Predictions of a model fitted to DFT (not first-principles results):

Ga2AgPt5Se5 in P-42c / ML-DFT (r2SCAN) / phonon band center: 145 cm⁻¹
K2Ag2CaCl6 in C2/m / ML-r2SCAN+rVV10 shifted to the HSE06 gap / index of refraction n for 589 nm light: 1.72
double perovskite Ca2GaTaO6, absolute temperature 300 K / ML-DFT (r2SCAN) / wavenumber below which vibrational modes carry 90% of the heat current: 227 cm⁻¹
K4Be(NH2)6 in Fdd2 / ML-r2SCAN shifted to the HSE06 gap / Abbe number: 30.7